Compound  Symmetry  Case  Method  Remark  Result
La2CuIrO6  P21/c  -  ML-r²SCAN  -  plasma frequency 0.66 eV
YSc3SiPdPt2(001) surface  Pmmm  -  ML-r²SCAN  -  surface energy per unit area 1.24 J/m^2
Sb9As3Au4O36  P-1  Va_As center  ML-r2SCAN with HSE06 band edges  further charges may be stable  trap level Et − Ev (0/1+) 1.08 eV
MgRh4Zn8  I4/mmm  (001) surface  ML-RPBE  -  E_ads of CO (RPBE) -1.18 eV
Mn20In3Ga3Ni3Pd3(331) surface  F-43m  -  ML-r²SCAN  -  surface energy per unit area 1.49 J/m^2
C2/c Ba2ZnO3(001) on F-43m SiGe(110)  -  -  ML-r2SCAN+rVV10 with HSE06 band edges  -  valence band offset (film relative to the substrate) -3.10 eV
Ga2SnSe5  C2221  -  ML-HSE06  -  predicted VBM–CBM gap 1.71 eV
ScRh3/3C-SiC(110) stack  -  -  ML-r2SCAN with HSE06 band edges  this method failed a lab check  electron Schottky barrier 0.61 eV
Sr4Zr3Ti3O16  C2  -  ML-r²SCAN  -  G-modulus 88 GPa
Ag2Zn(SCN)4  C2/c  -  ML-r²SCAN  -  mh* 4.2 m0
Cu7O3  Fmm2  -  ML-r²SCAN  -  enthalpy of formation -0.37 eV/atom
Ti4CoSb2(110) surface  I4/mcm  -  ML-r2SCAN+rVV10  -  surface energy per unit area 1.14 J/m^2
a-Al25.7Si5.9Ta5.1O63.2  -  -  ML-r²SCAN  a learned potential made the glass  ΔE_form -3.06 eV/atom
ZnFe2S3(100) surface  Cmc21  -  ML-r²SCAN  -  surface energy per unit area 0.54 J/m^2
MnCoGeRu5  Pmma  -  ML-r²SCAN  -  average linear thermal expansion coefficient at 300 K 9.0 ppm/K
AsAlP2  P-4m2  -  ML-r²SCAN  without LO-TO splitting  highest optical phonon frequency at Γ 447 1/cm